Estimates for ideal, clean interfaces

{"compound": "hexagonal YCu5(10-10)/CsCl-type TmTl(100) interface", "method": "surrogate r²SCAN+rVV10", "interface separation energy [J m⁻²]": 2.9}
{"compound": "Pt(001) on In2O3(01−12) (corundum structure)", "method": "surrogate r²SCAN+rVV10", "remark": "this method failed a lab check: a work of adhesion's change between two substrates", "work of interfacial separation per unit area [J m⁻²]": 2.2}
{"compound": "tetragonal Nb5Si3(101)/TiO2(101) (I41/amd) interface", "method": "surrogate r²SCAN+rVV10", "remark": "this method failed a lab check: work of separation", "interface separation energy [J m⁻²]": 2.3}
{"compound": "cubic La(110)/cubic KBr(110) interface", "method": "surrogate r²SCAN+rVV10", "remark": "this method failed a lab check: work of separation", "interface separation energy [J m⁻²]": 0.5}
{"compound": "Pb(111) on B-ended Mo2B(001) (CuAl2 structure)", "method": "surrogate r²SCAN+rVV10", "remark": "this method has passed no lab check, and failed one on pairs that react", "work of interfacial separation per unit area [J m⁻²]": 1.6}
{"compound": "Pnma GdGaO3(100) on Pca21 ZrO2(100)", "method": "surrogate r²SCAN+rVV10", "interface separation energy [J m⁻²]": 2.1}
{"compound": "cubic V3Ge(100)/rhombohedral KErS2(0001) interface", "method": "surrogate r²SCAN+rVV10", "remark": "this method failed a lab check: work of separation", "interface separation energy [J m⁻²]": 0.4}
{"compound": "tetragonal TiAl3(112)/A15 Nb3Te(110) interface", "method": "surrogate r²SCAN+rVV10", "interface separation energy [J m⁻²]": 4.2}
{"compound": "bcc V(100)/orthorhombic SrSn(111) interface", "method": "surrogate r²SCAN+rVV10", "interface separation energy [J m⁻²]": 2}
{"compound": "cubic Cs2TeBr6(100)/monoclinic ZnAs2(100) interface", "method": "surrogate r²SCAN+rVV10", "interface separation energy [J m⁻²]": 0.3}
{"compound": "P-3m1 La2O3(01-11) on Fm-3m RbBr(110)", "method": "surrogate r²SCAN+rVV10", "interface separation energy [J m⁻²]": 0.5}
{"compound": "hexagonal Ni3N(0001)/tetragonal Na2HgO2(001) interface", "method": "surrogate r²SCAN+rVV10", "remark": "this method failed a lab check: work of separation", "interface separation energy [J m⁻²]": 0.7}
{"compound": "I-43d Cu15Si4(100) on Fm-3m Rh(100)", "method": "surrogate r²SCAN+rVV10", "interface separation energy [J m⁻²]": 4.7}
{"compound": "tetragonal V8N(100)/perovskite LaLuO3(001) interface", "method": "surrogate r²SCAN+rVV10", "remark": "this method failed a lab check: work of separation", "interface separation energy [J m⁻²]": 2.6}
{"compound": "hexagonal Yb3Si5(10-11)/tetragonal AgInS2(101) interface", "method": "surrogate r²SCAN+rVV10", "remark": "this method failed a lab check: work of separation", "interface separation energy [J m⁻²]": 1.7}
{"compound": "P63/mmc NiSb(0001) on P42/mnm MoO2(001)", "method": "surrogate r²SCAN+rVV10", "interface separation energy [J m⁻²]": 2.4}